Estimated by a model fitted to DFT

## monoclinic HfO2, arsenic replacing an oxygen atom paired with a missing hafnium atom
ML-predicted HSE06 results
remark: shallow levels aren't counted
+1/-1 level relative to the VBM: 2.83 eV

## β-Si3N4, missing Si atom paired with a Li_i interstitial
surrogate HSE06 results
remark: shallow levels aren't counted
-1/-2 charge-state transition energy above the VBM: 2.04 eV

## rhombohedral perovskite LaAlO3, Ga on Al's site next to interstitial Ni
ML-HSE06 results
binding energy associated with Ga_Al(0) + Ni_i(0) → Ga_Al–Ni_i(0): 0.17 eV

## β-Ga2O3 (C2/m), Na_Ga substitutional defect with the S_O substitutional defect as its nearest neighbour
ML-predicted HSE06 results
binding energy for Na_Ga(0) + S_O(+2) → Na_Ga–S_O(+2): 3.73 eV

## Si2N2O (Cmc21), migration of interstitial carbon, orthorhombic, charge +4
ML-estimated r2SCAN results
energy barrier for diffusion (excluding formation): 1.76 eV

## wurtzite GaN (P63mc), substitutional phosphorus on the nitrogen sublattice beside manganese in place of one gallium atom
surrogate HSE06 results
Fermi-level-dependent binding energy at the valence band's top: 0.68 eV

## ZB GaAs, In_Ga-Y_Ga pair
ML-predicted HSE06 results
Fermi-level-dependent binding energy at the valence band's top: -0.03 eV

## quartz (SiO2) (P3221), complex of gallium on the oxygen site and a Zn_Si substitution
estimated HSE06 results
binding energy (positive if they attract) (Ga_O(+2) + Zn_Si(0) → Ga_O–Zn_Si(+2)): 6.85 eV

## Hf0.5Zr0.5O2 in hafnia's polar orthorhombic form, with Hf and Zr in alternate (001) planes, Y_Zr-Cu_i complex
surrogate HSE06 results
binding energy for E_F pinned at the host's own trapped hole's level: 0.22 eV

## CaF2 (Fm-3m), interstitial Br atom in the -1 charge state, fluorite-type
estimated r2SCAN results
long-range migration barrier: 0.76 eV

## Al2O3 (R-3c), Mo atom at an interstitial site in the 0 charge state, corundum
ML-estimated HSE06 results
migration energy: 2.46 eV

## BN (F-43m), Hf occupying one B site adjacent to the Cr_i defect
estimated HSE06 results
remark: shallow levels aren't counted
transition level below conduction band (+1/0): 1.57 eV

## hexagonal GeO2, C in place of one O atom beside Al at a Ge site
surrogate HSE06 results
energy gain upon Al_Ge(-1) + C_O(+1) → Al_Ge–C_O(0): 1.39 eV

## Si, Re in interstitial configuration in charge state 0, diamond-cubic
surrogate r2SCAN results
migration energy: 1.58 eV

## 4H-SiC, nearest-neighbour pair of the B_C substitutional defect and Be on the C sublattice
ML-estimated HSE06 results
remark: shallow levels aren't counted
transition level above valence band (-1/-2): 1.66 eV

## rutile TiO2, Fe(Ti) diffusing via V(Ti), q = -4
ML-r2SCAN results
migration energy: 1.78 eV

## wurtzite BeO, Mg_Be-Li_i complex
ML-HSE06 results
binding energy (positive if they attract) (Mg_Be(0) + Li_i(+1) → Mg_Be–Li_i(+1)): 0.05 eV

## BAs (F-43m), vacancy-mediated Mo_B (V_B partner) [+2], zinc-blende
ML-predicted r2SCAN results
energy barrier for diffusion (excluding formation): 4.08 eV

## monoclinic ZrO2, interstitial Sc atoms with charge +1
ML-r2SCAN results
migration energy: 2.35 eV

## bixbyite In2O3 (Ia-3), C_i-H_i pair
surrogate HSE06 results
remark: shallow levels aren't counted
position of the +3/+1 level above the VBM: 1.82 eV

## zinc-blende ZnS, vacancy-assisted Ti on Zn sites (with V_Zn), q = 0
ML-HSE06 results
migration enthalpy: 1.55 eV

## diamond-cubic Ge, Au on the Ge sublattice with N occupying one Ge site as its nearest neighbour
ML-predicted HSE06 results
binding energy of the 0 complex: 1.33 eV

## bulk 2H-WS2, Mo_W-P_W complex
ML-HSE06 results
binding energy with pair and constituents neutral: -0.12 eV

## 2H-WSe2, Mo occupying one W site adjacent to C at a site normally held by Se
ML-estimated HSE06 results
energy lowering upon pairing, C_Se(-2) + Mo_W(0) → C_Se–Mo_W(-2): -0.16 eV

## zinc-blende GaP, substitutional Sn on the Ga site and an empty Ga lattice site side by side
estimated HSE06 results
remark: shallow levels aren't counted
transition level above valence band (0/-1): 0.54 eV

## crystalline InGaZnO4, with Ga and Zn ordered in rows, complex of an interstitial Cr atom and Si at a site normally held by Ga at nearest-neighbour separation
ML-HSE06 results
reaction energy gain for Si_Ga(+1) + Cr_i(+2) → Si_Ga–Cr_i(+3): -0.59 eV

## diamond (C), P_C substitutional defect next to one Cl atom in place of a host C atom
surrogate HSE06 results
complex binding energy with E_F at the valence band's top: -3.25 eV

## periclase (MgO), In on Mg's site next to Nb on Mg's site
ML-HSE06 results
pair binding energy at total charge 0: 0.51 eV